These calculated values have been blurred a little, so none is exact

approximate HSE06 predicts that a single Zr atom replacing Si adjacent to C occupying one Si site in alpha-quartz SiO2 (space group P3221) (remark: C_Si–Zr_Si(-2) has rearranged away from the named sites; the host may rearrange around C_Si–Zr_Si(-2)) has a ε(-1/-2) referenced to the valence band edge of 6.73 eV.
approximate HSE06 predicts that the interstitial H atom with charge -1 in bulk 2H-WS2 (remark: r2SCAN's barrier changed by -0.10 eV from the smaller supercell to the larger, so it may not be converged in the cell's size) has a kinetic barrier to long-range diffusion (within the (0 0 1) plane) of 0.87 eV.
approximate HSE06 predicts that the 1NN complex of an interstitial O atom with interstitial H in polar orthorhombic HfO2 (space group Pca21) has a thermodynamic +2/+1 level above the valence band of 1.15 eV.
approximate HSE06 predicts that a nearest-neighbor pair of a sulfur vacancy and tantalum at a molybdenum site in bulk 2H-MoS2 has a reaction energy gain for Ta_Mo(-1) + v_S(0) → Ta_Mo–v_S(-1) of 0.15 eV.
approximate HSE06 gives Hf occupying one Al site directly beside a vacancy left by a missing O atom in θ-Al2O3 an energy released by the reaction Hf_Al(+1) + v_O(0) → Hf_Al–v_O(+1) of 0.01 eV.
approximate HSE06 gives substitutional P on the Si sublattice paired with a H atom at an interstitial site in 4H-SiC (space group P63mc) a E_B (neutral) of 3.09 eV.
approximate HSE06 predicts that Al on Ti's site next to Sc on Ti's site in tetragonal SrTiO3 (remark: sensitive to the host's soft mode; the perfect host can distort, which the reference lacks; the host may rearrange around Al_Ti–Sc_Ti(0)) has a binding energy (positive if they attract) (between neutral defects) of 0.47 eV.
approximate HSE06 gives Sb on Sn's site next to a vacancy of Sn in rutile SnO2 (space group P42/mnm) (remark: Sb_Sn–v_Sn can rearrange into a lower defect; v_Sn can rearrange into a lower defect) a stabilization energy of the pair in Sb_Sn(+1) + v_Sn(-3) → Sb_Sn–v_Sn(-2) of 1.4 eV.
approximate HSE06 predicts that the Li_Ga-Sc_Ga complex in wurtzite GaN has a neutral-state association energy of 0.16 eV.
approximate HSE06 gives one S atom in place of a host O atom immediately neighbouring an empty Ga lattice site in β-Ga2O3 (remark: S_O–v_Ga(+5) may not be converged; S_O–v_Ga can rearrange into a lower defect; S_O(+4) may not be converged; the host may rearrange around S_O(+4); v_Ga(+1) can rearrange into a lower defect; the host may rearrange around v_Ga(+1); v_Ga can rearrange into a lower defect) a reaction energy gain for S_O(+4) + v_Ga(+1) → S_O–v_Ga(+5) of 6.8 eV.
approximate r2SCAN predicts that vacancy-mediated Y diffusion in GaAs (space group F-43m) (zinc-blende, on Ga's site, paired with a vacancy of Ga, charge -3) has a migration barrier (in all three dimensions) of 2.02 eV.
approximate HSE06 predicts that one W atom in place of a host In atom in the first coordination shell of an empty Ga lattice site in InGaZnO4 (space group P2/m) (an ordered alloy) (remark: W_In–v_Ga(0) can rearrange into a lower defect; W_In–v_Ga can rearrange into a lower defect; W_In(+3) may not be converged; v_Ga can rearrange into a lower defect) has a binding energy (positive if they attract) (W_In(+3) + v_Ga(-3) → W_In–v_Ga(0)) of 3.28 eV.
approximate HSE06 predicts that the nearest-neighbour pair of the V_Zr defect and the V_O defect in monoclinic ZrO2 (remark: v_Zr can rearrange into a lower defect) has a binding energy (positive if they attract) (v_O(+1) + v_Zr(-4) → v_O–v_Zr(-3)) of 1.83 eV.
approximate HSE06 predicts that P occupying one Si site immediately neighbouring a single B atom replacing Si in sinoite (Si2N2O) has a distance of the +1/0 level below the conduction band of 6.84 eV.
approximate HSE06 gives Hf replacing an Al atom paired with O substituting for N in w-AlN a position of the +1/0 level above the VBM of 4.05 eV.
approximate HSE06 predicts that the N_Si-Zn_Si pair in silicon has a thermodynamic 0/-1 level above the valence band of 0.15 eV.